Approximate values from a learned model for known or invented materials (not first-principles results)

With ML-r²SCAN+rVV10, we obtain for a ZrB2(11-20) [P6/mmm]/TiAlN2(110) [P4/mmm] [rock salt (100)] junction, lattice match 3 (remark: this method failed a lab check) a work of separation of 2.72 J/m^2.
Calculations on the (112) Y3RuN5 surface (space group No. 130) with ML-r²SCAN+rVV10 yield a work function Φ of 2.74 eV.
With ML-HSE06 with spin-orbit coupling, we obtain for AlSiTe3 (space group No. 148) an estimated VBM–CBM gap of 1.64 eV.
With ML-r²SCAN+rVV10, we obtain for amorphous Zr16As31Se53 (at.%) (remark: a learned potential made the glass) a volumetric mass density of 4.69 g/cm3.
With ML-r2SCAN, we obtain for Mg5Co5Pt4Rh2 (space group No. 122) a shear modulus G of 60 GPa.
With ML-r2SCAN, we obtain for amorphous (SiO2)0.701(Ta2O5)0.299 (remark: a learned potential made the glass) an energy of formation of -2.92 eV/atom.
Calculations on CaCd3O4 (space group No. 221) with ML-HSE06 yield an electronic dielectric constant of 4.58.
Calculations on paired Ag-on-Sr and Sr-on-Ag antisites in SrAgSeF (space group No. 129) (charge: 0) with ML-r2SCAN yield an energy cost of swapping two nearby atoms of 3.29 eV.
Calculations on ordered ScSb0.5P0.5 (space group No. 123) with ML-r2SCAN yield an E_f of -1.33 eV/atom.
Calculations on the (10-14) surface of C3Sb5As (space group R-3m) with ML-RPBE yield an E_ads(N) from RPBE of 0.94 eV.
Calculations on Sc3Cu8In (space group No. 156) with ML-r2SCAN yield an E_f of -0.27 eV/atom.
Calculations on the (113) Hf3NbMn4 surface (space group No. 47) with ML-r2SCAN yield a surface formation energy of 1.86 J/m^2.
Calculations on SnO(SeO3) (space group No. 7) with ML-r²SCAN+rVV10 yield a hole effective mass mh* of 3.3 m0.
Calculations on the (201) As3O4 surface (space group No. 65) with ML-RPBE yield an E_ads(N) from RPBE of 1.65 eV.
Calculations on ordered Y3Bi2Te0.75Se0.25 (space group No. 115) with ML-r2SCAN yield an unscreened plasma frequency of 3.11 eV.
Calculations on amorphous (Bi2O3)0.488(GeO2)0.4(La2O3)0.112 with ML-r²SCAN+rVV10 (remark: a learned potential made the glass) yield a Young's modulus of elasticity of 50.4 GPa.